Estimated by a model fitted to DFT

formula, method, remark, interfacial work of separation [J/m^2]
cubic CoGa(110)/perovskite KTaO₃(110) stack, surrogate r2SCAN+rVV10, this method failed a lab check: work of separation, 1.03